Approximate values: calculated results with some random noise added.

Applied to a defect pair of Ta at the Hf position and a N interstitial in baddeleyite-type HfO2 (remark: Ta_Hf–N_i can rearrange into a lower defect; N_i(-3) can rearrange into a lower defect; the host may rearrange around N_i(-3); N_i can rearrange into a lower defect), approximate PBE0 gives the Eb for (Ta_Hf-N_i) (q = -4) formed from Ta_Hf (q = -1) + N_i (q = -3) (positive = bound) as about -0.09 eV.
The short answer is that the approximate HSE06 hybrid DFT Eb for (P_C-C_i) (q = -1) formed from P_C (q = 0) + C_i (q = -1) (positive = bound) for a defect pair of substitutional P and a C self-interstitial in cubic diamond (C) (remark: the host may rearrange around P_C–C_i(-1)) is 5.7 eV.
In this work, the Eb for Fermi level at the valence band maximum (positive = bound) for a defect pair of Mg at the B position and a vacant N site in hexagonal BN at the approximate HSE06 hybrid DFT level is about 2.91 eV.
With the approximate HSE06 hybrid DFT functional, the Eb for (Ge_Ga-In_Ga) (q = +1) formed from Ge_Ga (q = +1) + In_Ga (q = 0) (positive = bound) for Ge on Ga's site next to In on Ga's site in beta-Ga2O3 (C2/m) works out to about -0.52 eV.
The predicted Eb for Fermi level at the host's own trapped hole's level (positive = bound) for a defect pair of Nb at the Ti position and a vacant O site in tetragonal O3SrTi (I4/mcm, No. 140) (remark: sensitive to the host's soft mode; the perfect host can distort, which the reference lacks), using approximate HSE06 hybrid DFT, is about -0.4 eV.
The approximate HSE06 hybrid DFT prediction for the Eb for Fermi level in the middle of the gap (positive = bound) of F on O's site next to a vacancy of Ti in tetragonal SrTiO3 (I4/mcm) (remark: sensitive to the host's soft mode; the perfect host can distort, which the reference lacks; F_O–v_Ti can rearrange into a lower defect; v_Ti can rearrange into a lower defect) is about 0.82 eV.
Going by approximate HSE06 hybrid DFT, the Eb for (Ge_Al-Ti_Al) (q = -1) formed from Ge_Al (q = -1) + Ti_Al (q = 0) (positive = bound) for a defect pair of Ge at the Al position and Ti at the Al position in AlN should be about 0.85 eV.
The Eb for Fermi level at the conduction band minimum (positive = bound) obtained with approximate HSE06 hybrid DFT for B on Ga's site next to Si on Ga's site in zinc-blende GaAs (F-43m) is about 0.07 eV.
We report the approximate HSE06 hybrid DFT Eb for Fermi level in the middle of the gap (positive = bound) for a defect pair of Zr at the Al position and Zr at the Al position in alpha-Al2O3 as about -0.39 eV.
The short answer is that the approximate HSE06 hybrid DFT Eb for Fermi level at the conduction band minimum (positive = bound) for a defect pair of substitutional N and a C self-interstitial in C (Fd-3m, No. 227) is 4.97 eV.
In this work, the Eb for Fermi level in the middle of the gap (positive = bound) for a defect pair of As at the N position and Mg at the Ga position in GaN (remark: As_N–Mg_Ga can rearrange into a lower defect) at the approximate HSE06 hybrid DFT level is -0.27 eV.
Note on Lu on Hf's site next to interstitial Li in monoclinic HfO2 (P21/c) (remark: some electrons of Lu_Hf–Li_i(-2) may be the host's own; some electrons of Li_i(-1) may be the host's own): Eb for (Lu_Hf-Li_i) (q = -2) formed from Lu_Hf (q = -1) + Li_i (q = -1) (positive = bound) with approximate r2SCAN meta-GGA is about 0.06 eV.
In the case of a defect pair of N at the O position and a vacant O site in hexagonal La2O3 (P-3m1, No. 164) (remark: a level of N_O–v_O may be missing), the Eb for (N_O-Va_O) (q = +2) formed from N_O (q = 0) + Va_O (q = +2) (positive = bound) from approximate HSE06 hybrid DFT is 0.27 eV.
Approximate HSE06 hybrid DFT | P on Ge's site next to Sn on Ge's site in zinc-blende SiGe (F-43m, an ordered alloy) (remark: P_Ge–Sn_Ge(+1) can rearrange into a lower defect; Sn_Ge(0) can rearrange into a lower defect) | Eb for Fermi level in the middle of the gap (positive = bound) | about -0.2 eV
